Surrogate-model predictions for real and hypothetical materials (not simulated directly):

According to ML-r2SCAN with HSE06 band edges, magnesium at the lanthanum position in CuLaOSe (P4/nmm) (growth conditions giving the lowest defect formation energy) (remark: further charges may be stable) has a formation energy with the Fermi level at midgap of 0.15 eV. According to an ML model of a dielectric-dependent hybrid + spin-orbit coupling, SrZrO3/KTaO3 on KTa0.5Nb0.5O3(001) (remark: this method failed a lab check) has a conduction-band offset (second layer minus the first layer) of -1.88 eV.